Estimated by a model fitted to DFT

Compound, Theory, Work of separation [J m-2]
hexagonal Si₃N₄(101̄0)/RuAl₂(111) junction, ML-estimated r²SCAN+rVV10, 2.69
I4/mmm MoSi2(001) on Fm-3m Pb(111), ML-estimated r²SCAN+rVV10, 1.49
Bi₂O₂Te(101)/As₂Te₃(001) junction, ML-estimated r²SCAN+rVV10, 0.32
Y₂BiO₂(001)/NiB(111) junction, ML-estimated r²SCAN+rVV10, 2.82